Approximate values from a learned model for materials that may not exist (not simulated directly):

Q: What does ML-r²SCAN give for the monoclinic Pd5AgAl6 (001) surface in No. 10?
A: The work function φ is 4.55 eV.